# Approximate values from a learned model for known or invented materials (not first-principles results)

ML-r²SCAN run on monoclinic Rb4Pb9 (space group P21/m, monoclinic) finished: enthalpy of formation = -0.3 eV per atom
ML-r²SCAN run on trigonal Er2SeSF2 (space group P-3m1, trigonal) finished: enthalpy of formation = -3.3 eV per atom
ML-rev-vdW-DF2 run on trigonal GeTeS (space group P-3m1, trigonal) finished: enthalpy of formation = -0.1 eV per atom
ML-r²SCAN run on orthorhombic SiP2 (space group Pccn, orthorhombic) finished: enthalpy of formation = -0.2 eV per atom
ML-r²SCAN run on monoclinic LiCa3Ni (space group P21/m, monoclinic) finished: enthalpy of formation = 0.0 eV per atom
ML-r²SCAN run on tetragonal Mn2VSbO6 (space group I41/a, tetragonal) finished: enthalpy of formation = -2.0 eV per atom
ML-r²SCAN run on monoclinic Na3Tl21SiGe7 (space group C2/m, monoclinic) finished: enthalpy of formation = 0.0 eV per atom
ML-r²SCAN run on Ti2Co2Pt (space group P4/mbm) finished: enthalpy of formation = -0.5 eV per atom